According to ML-r²SCAN, SnTi on amorphous HfO2 (remark: a learned potential made the glass) has an unrelaxed W$_{ad}$ of 1.52 J/m².

According to ML-r²SCAN with HSE06 band edges, BeTe (110) covered by BaGe (remark: this method failed a lab check) has an n-type SBH of 1.19 eV.

At the ML-r²SCAN and r²SCAN+rVV10 level, ordered BaTe$_{0.75}$Se$_{0.25}$ [P2/c] shows a low-frequency dielectric constant of 11.6.

According to ML-r²SCAN, the (010) surface of NaAuTe [Cmcm] has a VBM depth below vacuum of 4.50 eV.

At the ML-r²SCAN level, Al with S in solid solution (750 K) shows a Gibbs energy of GB segregation of -1.03 eV.

According to ML-r²SCAN+rVV10, Al$_{4}$Y$_{3}$Ca$_{2}$P$_{3}$Se$_{20}$ [P3$_{1}$21] has an average electron effective mass of 1.16 m₀.

At the ML-r²SCAN level, Ti with Cr in solid solution (500 K) shows a Gibbs energy of GB segregation of -0.18 eV.

At the ML-r²SCAN+rVV10 level, Ge(NH$_{3}$)$_{2}$F$_{4}$·2NH$_{3}$ [Cmce] shows a rigidity modulus of 9.4 GPa.

At the ML-r²SCAN level, amorphous La52Bi48 oxynitride with 35% N (remark: a learned potential made the glass) shows a static dielectric constant of 25.9.

According to ML-r²SCAN+rVV10, a SiTeSe(110) slab [I2$_{1}$2$_{1}$2$_{1}$] has a VBM depth below vacuum of 5.64 eV.

According to ML-r²SCAN+rVV10 with HSE06 band edges, Fm-3m GeTe(100) on P63mc ZnS(10-10) [4H polytype] has a ΔE$_{v}$ (film relative to the substrate) of 1.94 eV.

At the ML-r²SCAN+rVV10 with HSE06 band edges level, Ag (111)/1L-α-In$_{2}$Se$_{3}$ (octahedral In down) (remark: this method failed a lab check) shows an n-type SBH of -0.55 eV.

At the ML-r²SCAN with hybrid band edges level, amorphous Al$_{0.5}$Si$_{0.5}$O$_{0.7}$N$_{0.7}$ on top of InGaAs$_{2}$ (remark: a learned potential made the glass; this method failed a lab check) shows an electron tunneling barrier of 3.18 eV.

At the ML-r²SCAN+rVV10 with HSE06 band edges level, SrMg$_{2}$N$_{2}$ (10-11) [P-3m1]/Sb$_{2}$Se$_{3}$ (100) [Pnma] shows a ΔE$_{v}$ (film relative to the substrate) of 0.63 eV.

At the ML-r²SCAN+rVV10 level, Ti$_{2}$AsSe$_{6}$ [C2/m] shows an estimated energy gap of 0.00 eV.

At the ML-r²SCAN level, Hf$_{0.75}$Si$_{0.25}$O$_{0.938}$N$_{0.708}$ glass (remark: a learned potential made the glass) shows a static dielectric constant of 18.9.